Estimated by a model fitted to DFT

Crystal & Space group & System & Method & Result \\
\hline
polar orthorhombic HfO2 & - & Hf vacancy and Cu occupying one Hf site side by side & surrogate HSE06 & binding energy evaluated at the host's own trapped hole's level 0.98 eV \\
HfZrO4 & Pc & one C atom in an interstitial position as a nearest neighbour of the Cu interstitial, an ordered alloy & ML-predicted HSE06 & charge-conserving binding energy for C_i(-2) + Cu_i(-1) → C_i–Cu_i(-3) 0.69 eV \\
low quartz (SiO2) & - & As_Si-Na_i pair & estimated HSE06 & binding energy (positive if they attract) (between neutral defects) 4.71 eV \\
beta-gallium oxide & - & substitutional Be impurity at the Ga site paired with interstitial vanadium & ML-predicted HSE06 & E$_{b}$ (positive means attraction) for ($\mathrm{Be_{Ga}}$-$\mathrm{vanadium_{i}}$) (q = 0) formed from $\mathrm{Be_{Ga}}$ (q = -1) + $\mathrm{vanadium_{i}}$ (q = +1) 1.05 eV \\
3C-SiC & - & complex of a gold atom occupying a carbon site and chlorine substituting for carbon & ML-estimated HSE06 & equilibrium binding energy at the conduction band's bottom 2.39 eV \\
α-Al2O3 & - & lithium on the aluminum site paired with manganese in place of one aluminum atom & surrogate HSE06 & binding energy (positive if they attract) (Li_Al(-2) + Mn_Al(+1) → Li_Al–Mn_Al(-1)) 1.3 eV \\
monoclinic ZrO2 & - & Ge_Zr substitution paired with a beryllium atom at an interstitial site & ML-estimated HSE06 & binding energy (positive if they attract) (Ge_Zr(-2) + Be_i(+2) → Ge_Zr–Be_i(0)) 1.85 eV \\
Si-I & - & Ag_Si substitutional defect adjacent to an extra Cr atom between lattice sites & ML-estimated HSE06 & equilibrium binding energy at the valence band's top 0.87 eV \\
wurtzite GaN & P63mc & As_N-W_Ga pair & ML-predicted HSE06 & binding energy of the complex formed via As_N(0) + W_Ga(+1) → As_N–W_Ga(+1) 0.51 eV \\